Approximate values: calculated results with some random noise added.

Approximate DFT-HSE06 predicts the transition level above valence band (+2/0) for the H_i-F_O complex in zircon (ZrSiO4) to be 3.92 eV.
Density functional theory with approximate PBE0 puts the transition level above valence band (+1/0) for P on Si's site next to Ti on Si's site in β-Si3N4 (P63/m) at 3.79 eV.
We consider a V_N center in AlN (remark: at or just beyond a band edge in HSE06), for which the approximate PBE0 transition level above valence band (-2/-3) is about 6.40 eV.
Here the transition level above valence band (0/-1) for the V_Si-Sb_Si complex in Si is given by approximate DFT-HSE06 as 0.7 eV.
For reference, the approximate DFT-r2SCAN transition level above valence band (+1/-1) for the S_O-Mg_Ga complex in monoclinic Ga2O3 is about 0.9 eV.
Modelling Ge on Si's site next to a vacancy of Si in 4H-SiC (P63mc) (remark: Ge_Si–v_Si can rearrange into a lower defect) with approximate DFT-r2SCAN, one finds that the transition level above valence band (-2/-3) is about 2.49 eV.
The value we adopt for the approximate PBE0 transition level above valence band (0/-2) of the F_O-F_O complex in sinoite (Si2N2O) is about 4.65 eV.
The transition level above valence band (+1/-1) obtained with approximate PBE0 for the Cu_i-S_O complex in m-HfO2 (remark: a level of S_O–Cu_i may be missing) is 5.6 eV.
At the approximate DFT-r2SCAN level, the transition level above valence band (+3/+2) for the N_O-La_Hf complex in monoclinic HfO2 (remark: the host may rearrange around La_Hf–N_O(+3); La_Hf–N_O(+2) has rearranged away from the named sites; the host may rearrange around La_Hf–N_O(+2)) is about 0.30 eV.
Here the transition level above valence band (+1/0) for a V_F center in fluorite CaF2 is given by approximate DFT-HSE06 as 7.59 eV.
